Estimates, from a fitted model

For each compound: ML-estimated lattice part of the thermal conductivity [W/(m K)]; ML-estimated average volume per atom [Å³]
Nb0.817Pt0.043CoSb 3.74 17.69
NaMnBi0.92Sb0.08 1.71 26.5
TiRuSb 6.2 18.84
Na2Mo6Te6 1.99 24.6
FeCoSb6 (space group Im-3) 3.77 22.8
Pr0.9Fe1.6Sb12Mo2.4 1.41 23.0
FeNiSb 5.1 15.71
Ce0.91Rh0.8Fe3.2As11.97 4.00 17.15